CaIn₁₀Cu₇(001) slab in C2/m | ML-RPBE | DFT-RPBE adsorption energy E_ads of O: 0.03 eV
TlCrGeS₃ in P2₁/m, one germanium and one thallium atom with their lattice sites swapped, charge: 0 | ML-r2SCAN+rVV10 | swap energy ΔE_swap for two nearby atoms: 1.26 eV
ordered Cd₀.₇₅Hg₀.₂₅S(001) slab in I4̄2m, from the bulk band edges | ML-hybrid DFT (HSE06) | ionisation energy: 6.15 eV
Ca₂RhIr₃P₄ in P4̄m2 | ML-DFT (r2SCAN) | room-temperature resistivity: 50 μΩ·cm